These calculated values have been blurred a little, so none is exact

approximate HSE predicts that a F_O-Mg_Al pair in theta-aluminium oxide has an ε(+1/0) − E_v of -0.18 eV.